A fitted model's guesses for real and hypothetical materials (not simulated directly)

formula; space group; functional; remark; highest-frequency Γ mode without LO–TO splitting [cm⁻¹]
Sr2CeUO6; #14; ML-r2SCAN+U; without LO-TO splitting; 653
Sr3Mg2Cu2As4; P-3m1; ML-r²SCAN; without LO-TO splitting; 282
As2CdMoO6; R3; ML-r²SCAN; without LO-TO splitting; 782
CaMg3Cu2SiRh; #164; ML-r²SCAN; without LO-TO splitting; 343
Sr4Ti5Hf4O22; #12; ML-r²SCAN; without LO-TO splitting; 854
RbNaSrCaAl2F12; P-1; ML-r²SCAN; without LO-TO splitting; 651
LaMgScO4; #160; ML-r2SCAN+rVV10; without LO-TO splitting; 658
InHg3As5P2; #33; ML-r²SCAN; without LO-TO splitting; 375
KBiP4O12; #14; ML-PBE0; without LO-TO splitting; 1350
Hf4TiSnPb7O26; #12; ML-r²SCAN; without LO-TO splitting; 720
K2CuNbS4; #70; ML-r2SCANh; without LO-TO splitting; 457
NiSc2S3; P63mc; ML-HSE06+D3; without LO-TO splitting; 402
RbKTeF6; P3; ML-r²SCAN; without LO-TO splitting; 528
K2Ni(SO4)2·6H2O; P21/c; ML-r2SCAN+U; without LO-TO splitting; 3625
Ba2CaIrO6; C2; ML-r²SCAN; without LO-TO splitting; 769
BeNb3Al3Co2Rh6; #2; ML-r²SCAN; without LO-TO splitting; 430